# Properties predicted by machine learning for possibly hypothetical materials

| crystal | space group | functional | remark | result |
|---|---|---|---|---|
| HfTeSe<sub>4</sub> bilayer | - | ML-r²SCAN+rVV10 | this method failed a lab check | work of separation W<sub>sep</sub> 0.276 J m⁻² |
| film of Sb<sub>3</sub>Al on alumina, with 7 interfacial O atoms per nm² | - | ML-DFT (r2SCAN) | a learned potential made the glass; this method failed a lab check | effective work function (EWF) 4.72 eV |
| Pm-3m ScAl3(111) on Fm-3m SrCl2(111) | - | ML-r²SCAN+rVV10 with HSE06 band edges | this method failed a lab check | Φ<sub>Bn</sub> 2.37 eV |
| SmRu2Si2 | P4/nmm | ML-DFT (r2SCAN) | 4f levels left out | estimated VBM–CBM gap 0.00 eV |